Approximate values: calculated results with some random noise added.

Method: approximate HSE; property: (+1/0) defect level above the top of the valence band; structure: Ca on Al's site next to Zr on Al's site in wurtzite AlN (P63mc); value: about 0.4 eV.
The CBO (AlSb relative to InAs) for the junction between InAs and AlSb, strained to GaSb (001), according to approximate HSE06+SOC, is about 1.28 eV.
For the GB segregation free energy for Co with Cu in solid solution (650 K), the approximate r²SCAN value is -0.10 eV.
Q: What is the approximate HSE06+SOC CBO (AlP0.6875Sb0.3125 relative to In0.1875Al0.8125As0.125P0.875) for In0.1875Al0.8125As0.125P0.875/AlP0.6875Sb0.3125 on GaAs(001)? A: 0.1 eV.
The entry for La on Zr's site next to Mg on Zr's site in monoclinic ZrO2 (P21/c) records the approximate HSE E_bind (> 0 is attractive) for (La_Zr–Mg_Zr)⁻³ from La_Zr⁻¹ + Mg_Zr⁻² as about 0.04 eV.
The entry for Re_W–C_S in tungstenite (WS2) (P63/mmc) records the approximate r²SCAN minimum energy found with respect to the nearest pair for charge -1 and defect–defect distance 4.6 Å as 0.9 eV.
The E_bind (> 0 is attractive) for neutral pair from neutral constituents for V_P–C_P in zincblende InP, according to approximate HSE, is about 1.5 eV.
The approximate HSE data give the bulk-to-interface segregation energy ΔE_seg (Al0.25Ga0.75As bulk reference) for Mg incorporated on Al or Ga sites at the Al0.25Ga0.75As/GaAs(001) heterojunction interface (1.56×10¹⁴ atoms/cm²) as -0.05 eV.
Within approximate r²SCAN, the most negative segregation energy for Mo with N in solid solution (750 K) comes to -2.57 eV.
If approximate r2SCAN+rVV10 with HSE06 band edges is used for R-3m Ba3P2O8(0001) on R-3m Bi2Te2S(0001), the resulting VBO (Ba3P2O8 relative to Bi2Te2S) is about -0.13 eV.
For V_O–Ta_Zr in monoclinic ZrO2, the E_bind (> 0 is attractive) for Fermi level in the middle of the gap expected from approximate HSE is -0.53 eV.
The approximate r2SCAN (VASP, relaxed) functional places the segregation energy ΔE_seg vs. bulk for the Ga-doped a-Ti0.50Si0.50/Si contact (sample 14, dopant on Si site 4 in plane 4, with 4 Si neighbors) at about -0.53 eV.
With approximate HSE, the E_bind (> 0 is attractive) for neutral pair from neutral constituents for Mg_B–C_B in hexagonal BN is 3.7 eV.
